Estimates, from a fitted model

Columns: ML-estimated volume resistivity [μΩ cm]; ML-estimated bulk modulus [GPa]
Pb5Se3, 119, 42.0
ZrAl0.3Ge0.7Ni2, 137, 156
GdV2B2N, 81, 195
LaB2, 45.3, 127
Ni0.8Zn0.2Cr, 54, 175
CeHg15Pd6, 30.2, 79
SmLi2B2C, 77, 95
Tb3CdBi5, 82, 63
LaMnGe3 (No. 194), 117, 79
Co5LaSi6Fe, 73, 171
PdAs, 44.5, 120
Mo0.86Pt1.14 (No. 51), 36.2, 288
HfZr2O, 49.0, 151
SrFe2As0.7P1.3, 141, 75
Tl2Ni3, 59, 105
Hf4Pd2O, 282, 169